Surrogate-model predictions

SrGa4(103) covered by Li(110) was studied in surrogate r2SCAN+rVV10, where its work of separation (WoS) equals 1.4 J/m^2. Within surrogate r2SCAN+rVV10, P63/mmc TaS2(0001) on P42/mnm GeO2(100) (remark: this method failed a lab check: work of separation) is found to have a work of separation (WoS) of 0.3 J/m^2. NaRhO2(10-14) covered by HfRu(110) was studied in surrogate r2SCAN+rVV10 (remark: this method failed a lab check: work of separation), where its work of separation (WoS) equals 3.1 J/m^2. the NiSi(111) (MnP type)–Al3Sc(111) interface was studied in surrogate r2SCAN+rVV10 (remark: this method has passed no lab check, and failed one on pairs that react), where its interfacial cleavage energy equals 2.8 J/m^2. PbF4(001) covered by HgCdO2(100) was studied in surrogate r2SCAN+rVV10, where its work of separation (WoS) equals 0.6 J/m^2. TiN(100) covered by V3Sb(100) was studied in surrogate r2SCAN+rVV10, where its work of separation (WoS) equals 2.6 J/m^2. Within surrogate r2SCAN+rVV10, SnSe(010) (Cmcm) covered by Pd3Sn(100) (remark: this method failed a lab check: work of separation) is found to have a work of separation (WoS) of 1.8 J/m^2. the Zr-terminated SrZrO3(101) (orthorhombic perovskite type)–Al(111) interface was studied in surrogate r2SCAN+rVV10 (remark: this method failed a lab check: a work of adhesion's change between two substrates), where its interfacial cleavage energy equals 1.2 J/m^2. RbIO3(11-20) covered by HoTe(100) was studied in surrogate r2SCAN+rVV10 (remark: this method failed a lab check: work of separation), where its work of separation (WoS) equals 1.6 J/m^2. BaZrO3(110) covered by BaMoO3(110) was studied in surrogate r2SCAN+rVV10 (remark: this method failed a lab check: work of separation), where its work of separation (WoS) equals 3.1 J/m^2. Pm-3m LaSn3(111) on P63/mmc Tc(0001) was studied in surrogate r2SCAN+rVV10, where its work of separation (WoS) equals 2.9 J/m^2. Within surrogate r2SCAN+rVV10, Cmcm NiB(110) on P63/mmc Ru(10-11) is found to have a work of separation (WoS) of 4 J/m^2. Within surrogate r2SCAN+rVV10, Pt2B(10-10) covered by NiAs(10-10) is found to have a work of separation (WoS) of 1.8 J/m^2. the MoB2(01−12) (rhombohedral MoB2 type)–Mg(0001) interface was studied in surrogate r2SCAN+rVV10 (remark: this method has passed no lab check, and failed one on pairs that react), where its interfacial cleavage energy equals 2.6 J/m^2. the Re-terminated ReB2(0001) (rhenium diboride type)–CuPd(110) interface was studied in surrogate r2SCAN+rVV10 (remark: this method has passed no lab check, and failed one on pairs that react), where its interfacial cleavage energy equals 4.4 J/m^2. TaON(100) covered by Ir2Si(010) was studied in surrogate r2SCAN+rVV10 (remark: this method failed a lab check: work of separation), where its work of separation (WoS) equals 1.5 J/m^2. Ir(111) on TaN(11−20) (ε-TaN structure) was studied in surrogate r2SCAN+rVV10 (remark: this method has passed no lab check, and failed one on pairs that react), where its interfacial cleavage energy equals 2.5 J/m^2. ZrTe2(0001) covered by Cu3Sn(100) was studied in surrogate r2SCAN+rVV10, where its work of separation (WoS) equals 0.5 J/m^2. Within surrogate r2SCAN+rVV10, P63/mmc Cr2AlC(10-10) on I-42d ZnSnP2(101) (remark: this method failed a lab check: work of separation) is found to have a work of separation (WoS) of 1.6 J/m^2. Within surrogate r2SCAN+rVV10, GaAs(100) covered by Zr3Si(100) (remark: this method failed a lab check: work of separation) is found to have a work of separation (WoS) of 3.2 J/m^2. IrGe(001) covered by PdCu3(100) was studied in surrogate r2SCAN+rVV10, where its work of separation (WoS) equals 2.9 J/m^2. ScAlN2(010) [wurtzite (10-10)] covered by YCu5(0001) was studied in surrogate r2SCAN+rVV10 (remark: this method failed a lab check: work of separation), where its work of separation (WoS) equals 2.2 J/m^2. α-W(110) covered by PtSi(101) was studied in surrogate r2SCAN+rVV10, where its work of separation (WoS) equals 4.1 J/m^2. Be2C(111) covered by Ag2BaSnSe4(010) was studied in surrogate r2SCAN+rVV10, where its work of separation (WoS) equals 0.4 J/m^2. Fd-3m HfMo2(100) on Pm-3m VIr3(110) was studied in surrogate r2SCAN+rVV10, where its work of separation (WoS) equals 6.1 J/m^2. Within surrogate r2SCAN+rVV10, Ca4Bi2O(001) covered by hexagonal Co(10-10) (remark: this method failed a lab check: work of separation) is found to have a work of separation (WoS) of 1.4 J/m^2. PdGa(100) covered by Mo3Si(111) was studied in surrogate r2SCAN+rVV10, where its work of separation (WoS) equals 3.4 J/m^2. Within surrogate r2SCAN+rVV10, RuSb2(101) covered by Hf2Si(001) (remark: this method failed a lab check: work of separation) is found to have a work of separation (WoS) of 4.1 J/m^2. PbS(110) covered by V2MoO8(010) was studied in surrogate r2SCAN+rVV10, where its work of separation (WoS) equals 0.8 J/m^2. Within surrogate r2SCAN+rVV10, TiAl(101) on CoSi(110) (FeSi structure) (remark: this method has passed no lab check, and failed one on pairs that react) is found to have an interfacial cleavage energy of 3.2 J/m^2. Within surrogate r2SCAN+rVV10, KBr(100) covered by Al(100) (remark: this method failed a lab check: work of separation) is found to have a work of separation (WoS) of 0.2 J/m^2. Within surrogate r2SCAN+rVV10, LaH2(111) covered by LiGa(111) is found to have a work of separation (WoS) of 1 J/m^2.